# Learned estimates of DFT results

formula	functional	remark	result
RhBi2/ZnO(10-10) contact	ML-r²SCAN	-	interface energy 1.11 J/m²
LiF(100) covered by ScPt(111)	ML-r2SCAN+rVV10 with HSE06 band edges	this method failed a lab check	ΦBn 4.61 eV